# Values estimated by a neural network for possibly hypothetical materials (not calculations)

P-6m2 MoC(11-20) on Pnma NaMgF3(010) by ML-r²SCAN+rVV10 with HSE06 band edges (remark: this method failed a lab check) -> n-type Schottky barrier 3.04 eV
Sr (001)/rutile-type RuO$_2$ (100) by ML-r²SCAN+rVV10 (remark: this method failed a lab check) -> separation work 3.42 J m⁻²
SnScAuS$_3$ (Cmcm) by ML-DFT-r2SCAN -> electronic part of the relative permittivity (ε$_{el}$) 11.3
SnTi glass (atomic ratio Sn:Ti = 56:44) by ML-DFT-r2SCAN (remark: a learned potential made the glass; the modulus is about 15% above a fully relaxed glass's) -> Young's modulus 70 GPa
4H-SiC–Zr$_x$Si$_{1-x}$S$_2$ (x = 0.8) interface by ML-r²SCAN with hybrid band edges (remark: a learned potential made the glass; this method failed a lab check) -> CBO (insulator minus the semiconductor) 0.31 eV
PtSn contact on GaN (10$\bar{1}$0) by ML-r²SCAN with HSE06 band edges (remark: this method failed a lab check) -> n-type Schottky barrier 1.31 eV
monolayer WSi2N4 on Pd(100) by ML-r²SCAN+rVV10 with HSE06 band edges (remark: this method failed a lab check) -> n-type Schottky barrier 1.08 eV
solid solution of indium in cobalt at a temperature of 900 K by ML-DFT-r2SCAN -> grain boundary segregation free energy -0.67 eV